{"formula": "amorphous B52Si35La13 oxide", "xc": "ML-r²SCAN", "remark": "a learned potential made the glass", "static dielectric constant": 6.0}
{"formula": "amorphous Ge₄₀P₆₀ (at.%)", "xc": "ML-r²SCAN", "remark": "a learned potential made the glass", "static dielectric constant": 17}
{"formula": "amorphous Au47Zr33Si20 oxide", "xc": "ML-r²SCAN", "remark": "a learned potential made the glass", "static dielectric constant": 15}
{"formula": "amorphous In87La13 oxide", "xc": "ML-r²SCAN", "remark": "a learned potential made the glass", "static dielectric constant": 17}